These calculated values have been blurred a little, so none is exact

| Formula | Symmetry | Case | Theory | Remark | Result |
|---|---|---|---|---|---|
| alpha-quartz SiO2 | P3221 | V_O-Mg_Si | approximate HSE | the host may rearrange around Mg_Si–v_O(+2); a lower state of Mg_Si–v_O(+2) may be missing; Mg_Si–v_O(+2) may not be converged | charge-state transition level (+1/+2) referenced to the VBM 0.74 eV |
| baddeleyite-type HfO2 | - | Y_Hf-Si_Hf | approximate HSE | - | charge-state transition level (−1/0) referenced to the VBM 1.2 eV |
| wurtzite AlN | P63mc | Be on Al's site next to Mg on Al's site | approximate HSE | - | charge-state transition level (−2/−1) referenced to the VBM 1.85 eV |